Machine-learning estimates, not calculations

With ML-r2SCAN+rVV10, we obtain for β-Mn-type Mo$_3$Al$_2$C(100) deposited on cubic KCl(100) (remark: this method failed a lab check: work of separation) a work of separation of 0.54 J m⁻².
Calculations on P-3m1 Er2O2Se(0001) on R-3 ZnTiO3(0001) with ML-r2SCAN+rVV10 yield a work of separation of 1.11 J m⁻².
Calculations on Al(111) on MoN(10−10) (δ-MoN structure) with ML-r2SCAN+rVV10 (remark: this method has passed no lab check, and failed one on pairs that react) yield a work of separation of 2.22 J m⁻².
With ML-r2SCAN+rVV10, we obtain for trigonal SrZn$_2$As$_2$(10$\bar{1}$1) deposited on tetragonal LaOCl(001) a work of separation of 0.4 J m⁻².